Task: estimate the ML-DD-RSH-CAM result for a C atom occupying a P lattice site (C<sub>P</sub>) in CdIn<sub>4</sub>P<sub>4</sub>Se in R3m (remark: further charges may be stable).
Answer: transition level above valence band (0/-1) 0.02 eV

Q: What does ML-r2SCAN+rVV10 with HSE06 band edges give for a missing Ge atom (v<sub>Ge</sub>) in MgGeTe<sub>2</sub> in P-3 (remark: further charges may be stable)?
A: The transition level above valence band (0/-1) is 0.12 eV.

Task: estimate the ML-HSE06 result for a C atom occupying an O lattice site (C<sub>O</sub>) in YCuMgO<sub>3</sub> in R3m (remark: further charges may be stable).
Answer: transition level above valence band (0/-1) 2.09 eV

Task: estimate the ML-DD-RSH-CAM result for N on Se's site in AgSr2AlSe4 in I-42m (remark: further charges may be stable).
Answer: transition level above valence band (0/-1) 0.71 eV

Task: estimate the ML-HSE06 result for a missing Li atom (v<sub>Li</sub>) in Li<sub>2</sub>ZnSnS<sub>4</sub> in Pmn2<sub>1</sub> (remark: further charges may be stable).
Answer: transition level above valence band (0/-1) 0.76 eV

Q: What does ML-HSE06 give for a Sr atom occupying a Cs lattice site (Sr<sub>Cs</sub>) in CsBiP<sub>3</sub>HO<sub>10</sub> in P-1 (remark: further charges may be stable)?
A: The transition level above valence band (0/-1) is 4.87 eV.

Task: estimate the ML-r2SCAN+rVV10 with HSE06 band edges result for a Si atom occupying an As lattice site (Si<sub>As</sub>) in Ba<sub>2</sub>SrAs<sub>4</sub> in Fdd2 (remark: further charges may be stable).
Answer: transition level above valence band (0/-1) 0.75 eV

Task: estimate the ML-r2SCAN with HSE06 band edges result for N on S's site in Ba5TeS4 in R-3m (remark: further charges may be stable).
Answer: transition level above valence band (0/-1) 1.31 eV

Q: What does ML-HSE06 give for Pr on Ca's site in CaF2 in Pnma (remark: further charges may be stable; 4f levels left out)?
A: The transition level above valence band (0/-1) is 9.03 eV.

Task: estimate the ML-r2SCAN with HSE06 band edges result for a Mg-on-Se antisite (Mg<sub>Se</sub>) in MgHg<sub>2</sub>Se<sub>3</sub> in Cc (remark: further charges may be stable).
Answer: transition level above valence band (0/-1) 1.33 eV

Q: What does ML-HSE06 give for a Ru atom occupying a Si lattice site (Ru<sub>Si</sub>) in Si(SO<sub>3</sub>)<sub>2</sub> in P2<sub>1</sub>/c (remark: further charges may be stable)?
A: The transition level above valence band (0/-1) is 3.17 eV.

Q: What does ML-r2SCAN with HSE06 band edges give for a missing O atom (v<sub>O</sub>) in BiOF (bismuth oxide fluoride) in P4/nmm (remark: further charges may be stable)?
A: The transition level above valence band (0/-1) is 3.86 eV.

Q: What does ML-r2SCAN+rVV10 with HSE06 band edges give for Mg on Ga's site in Ga6GeAs4TeSe4 in P1 (remark: further charges may be stable)?
A: The transition level above valence band (0/-1) is 0.19 eV.

Task: estimate the ML-HSE06 result for O vacancy in La7BiO12 in P3m1 (remark: further charges may be stable).
Answer: transition level above valence band (0/-1) 3.50 eV

Task: estimate the ML-r2SCAN with HSE06 band edges result for Bi on Ti's site in Bi3TiNbO9 in P21 (remark: further charges may be stable).
Answer: transition level above valence band (0/-1) 1.31 eV

Q: What does ML-r2SCAN with HSE06 band edges give for an In atom occupying an O lattice site (In<sub>O</sub>) in palmierite (potassium lead sulfate) (remark: further charges may be stable)?
A: The transition level above valence band (0/-1) is 3.75 eV.

Q: What does ML-r2SCAN+rVV10 with HSE06 band edges give for Ag vacancy in AgErP2S6 in P-31c (remark: further charges may be stable; 4f levels left out)?
A: The transition level above valence band (0/-1) is 0.52 eV.

Task: estimate the ML-HSE06 result for a N-on-Li antisite (N<sub>Li</sub>) in alpha-lithium nitride (remark: further charges may be stable).
Answer: transition level above valence band (0/-1) 1.63 eV

Task: estimate the ML-r2SCAN with HSE06 band edges result for a native Si interstitial (Si<sub>i</sub>) in Si (silicon) in Fd-3m (remark: further charges may be stable).
Answer: transition level above valence band (0/-1) 1.10 eV

Task: estimate the ML-HSE06 result for a Ni atom occupying a vanadium lattice site (Ni<sub>V</sub>) in MgV<sub>2</sub>O<sub>6</sub> (magnesium metavanadate) in Pbcn (remark: further charges may be stable).
Answer: transition level above valence band (0/-1) 1.71 eV

Task: estimate the ML-r2SCAN+rVV10 with HSE06 band edges result for a Co atom occupying a Mg lattice site (Co<sub>Mg</sub>) in MgGa<sub>4</sub>As<sub>4</sub>Se in R3m (remark: further charges may be stable).
Answer: transition level above valence band (0/-1) 1.14 eV

Task: estimate the ML-r2SCAN+rVV10 with HSE06 band edges result for a C atom occupying a P lattice site (C<sub>P</sub>) in SiP<sub>2</sub> (silicon diphosphide) in Pbam (remark: further charges may be stable).
Answer: transition level above valence band (0/-1) 0.72 eV

Q: What does ML-HSE06 give for a C atom occupying an O lattice site (C<sub>O</sub>) in Mg<sub>3</sub>Al<sub>14</sub>O<sub>24</sub> in Cm (remark: further charges may be stable)?
A: The transition level above valence band (0/-1) is 2.57 eV.

Q: What does ML-r2SCAN with HSE06 band edges give for P on Se's site in BaB2Se6 in Cmce (remark: further charges may be stable)?
A: The transition level above valence band (0/-1) is 1.13 eV.

Task: estimate the ML-r2SCAN with HSE06 band edges result for a N atom occupying a Ti lattice site (N<sub>Ti</sub>) in MgTiRuSi in F-43m (remark: further charges may be stable).
Answer: transition level above valence band (0/-1) 0.35 eV

Task: estimate the ML-r2SCAN with HSE06 band edges result for a F atom occupying a S lattice site (F<sub>S</sub>) in BaCdSiS<sub>4</sub> in Ama2 (remark: further charges may be stable).
Answer: transition level above valence band (0/-1) 2.81 eV

Task: estimate the ML-r2SCAN with HSE06 band edges result for a S atom occupying a Br lattice site (S<sub>Br</sub>) in LaOBr (lanthanum oxybromide) in P4/nmm (remark: further charges may be stable).
Answer: transition level above valence band (0/-1) 1.78 eV

Q: What does ML-DD-RSH-CAM give for H in an interstitial position (H<sub>i</sub>) in PbTi<sub>3</sub>O<sub>7</sub> in P2<sub>1</sub>/m (remark: further charges may be stable)?
A: The transition level above valence band (0/-1) is 3.78 eV.

Q: What does ML-DD-RSH-CAM give for a Li atom occupying a Zn lattice site (Li<sub>Zn</sub>) in ZnIn<sub>2</sub>Se<sub>2</sub>S<sub>2</sub> in P1 (remark: further charges may be stable)?
A: The transition level above valence band (0/-1) is 0.48 eV.

Task: estimate the ML-r2SCAN with HSE06 band edges result for a missing Y atom (v<sub>Y</sub>) in Y<sub>4</sub>Ti<sub>3</sub>O<sub>12</sub> in P1 (remark: further charges may be stable).
Answer: transition level above valence band (0/-1) 1.56 eV

Task: estimate the ML-HSE06 result for a missing Ba atom (v<sub>Ba</sub>) in BaZnPtTe<sub>3</sub> in Pmc2<sub>1</sub> (remark: further charges may be stable).
Answer: transition level above valence band (0/-1) 0.14 eV

Task: estimate the ML-HSE06 result for a N atom occupying a S lattice site (N<sub>S</sub>) in Ba<sub>2</sub>P<sub>2</sub>S<sub>6</sub> (barium hexathiohypodiphosphate) in P2<sub>1</sub>/c (remark: further charges may be stable).
Answer: transition level above valence band (0/-1) 1.30 eV